Rough figures, taken from calculations and perturbed at random

formula, symmetry, case, theory, remark, result
wurtzite GaN, -, interstitial Zr with charge +4, approximate r2SCAN, "In r2SCAN a form with the displaced host atom further from the guest, or the host further rearranged, lies up to 0.2 eV below the lowest compact form", migration barrier (within the (0 0 1) plane) 1.48 eV
bulk 2H-WS2, -, "interstitial Co atom carrying total charge +1, unpaired electrons: 2", approximate r2SCAN, -, migration barrier (within the (0 0 1) plane) 0.73 eV
Al2O3, R-3c, "Ga_Al bound to a nearest-neighbour Al vacancy carrying total charge -3, corundum", approximate r2SCAN, -, migration barrier (in all three dimensions) 2.53 eV
SnO2, P42/mnm, "Ag(i)(+1), rutile", approximate r2SCAN, -, activation energy for migration (along [0 0 1]) 0.01 eV
InP, F-43m, "Ca(In) diffusing via V(In) in charge state -4, zinc-blende", approximate r2SCAN, "The guest and the vacancy have formal charges of one sign, so they may repel, and be kept together only by the definition", migration barrier (in all three dimensions) 1.94 eV
HfSiO4, I41/amd, "Sn migration by the interstitial mechanism, zircon-type, charge +4", approximate HSE06, -, energy barrier for diffusion (excluding formation) (along [0 0 1]) 1.33 eV
SiC, -, "Bi on the Si site paired with a Si vacancy, q = +1, 4H, unpaired electrons: 2", approximate r2SCAN, -, hopping barrier for long-range diffusion (within the (0 0 1) plane) 6.78 eV
ZrO2, P21/c, "N migration by the vacancy mechanism, monoclinic, on O's site, paired with a vacancy of O, charge -1", approximate r2SCAN, -, hopping barrier for long-range diffusion (along [0 1 0]) 2.88 eV
Al, Fm-3m, "vacancy-mediated Ru diffusion, fcc, on Al's site, paired with a vacancy of Al", approximate r2SCAN, -, hopping barrier for long-range diffusion (in all three dimensions) 1.93 eV
rhombohedral LAO, -, "migration of the vanadium interstitial, charge state +2, unpaired electrons: 3", approximate DFT-r2SCAN, -, migration barrier (along [1 2 -1]) 1.04 eV
hexagonal La2O3, -, interstitial N in charge state +3, approximate HSE06, -, long-range migration barrier (within the (0 0 1) plane) 0.68 eV
BN, P63/mmc, "interstitial W atom with charge +2, hexagonal, unpaired electrons: 2", approximate r2SCAN, -, migration energy (within the (0 0 1) plane) 1.93 eV
ZnSe, -, "interstitial Fe atom, q = +2, zinc-blende, unpaired electrons: 4", approximate r2SCAN, -, migration energy (in all three dimensions) 0.95 eV
zinc-blende GaP, -, "K on interstitial sites, q = +1", approximate r2SCAN, -, migration energy (in all three dimensions) 1.58 eV
CoSi2, Fm-3m, "Nb_Co + V_Co complex, fluorite-type", approximate r2SCAN, -, hopping barrier for long-range diffusion (in all three dimensions) 2.62 eV
AlAs, -, "interstitially diffusing Sb carrying total charge +1, zinc-blende", approximate r2SCAN, -, migration barrier (in all three dimensions) 0.69 eV
rutile TiO2, -, vacancy-assisted Al on Ti sites (with V_Ti) [-5], approximate r2SCAN, "The guest and the vacancy have formal charges of one sign, so they may repel, and be kept together only by the definition", migration barrier (in all three dimensions) 1.84 eV
HfO2, Pca21, "vacancy-mediated C diffusion, polar orthorhombic, on O's site, paired with a vacancy of O, charge -2", approximate HSE06, -, migration barrier (along [0 0 1]) 3.71 eV
bulk 2H-MoS2, -, "+1 state of Fe in interstitial configuration, unpaired electrons: 3", approximate HSE06, -, migration barrier (within the (0 0 1) plane) 0.44 eV
YF3, Pnma, "Cu(i) carrying total charge +2, orthorhombic, unpaired electrons: 1", approximate r2SCAN, -, kinetic barrier to long-range diffusion (along [0 1 0]) 1.72 eV
"SiGe, ordered as zinc blende (the real alloy is random)", -, "Be in interstitial configuration, q = +2", approximate r2SCAN, -, energy barrier for diffusion (excluding formation) (in all three dimensions) 0.01 eV
Nb, -, "Cr on the Nb site paired with a Nb vacancy, bcc", approximate r2SCAN, -, activation energy for migration (in all three dimensions) 1.32 eV
rhombohedral YOF, -, H interstitial [-1], approximate HSE06, -, migration barrier (in all three dimensions) 1.58 eV
SnO, P4/nmm, "mobile interstitial W, q = +2, tetragonal, unpaired electrons: 2", approximate r2SCAN, "The search reached its limit of time before it had tried every likely hop, so a lower path is likelier than usual; r2SCAN's barrier changed by +0.36 eV from the smaller supercell to the larger, so it may not be converged in the cell's size; If the spin changes on the way, to 0 unpaired electrons, the barrier in r2SCAN could be as low as 2.15 eV; If the spin changes on the way, to 0 unpaired electrons, the barrier in HSE06 could be as low as 2.08 eV", migration barrier (within the (0 0 1) plane) 2.71 eV